{"compound": "Cu₄GdO₁₀PTi₂", "space_group": "R3̄m", "method": "ML-r2SCAN", "mean linear CTE at room temperature [×10⁻⁶ K⁻¹]": 7.0}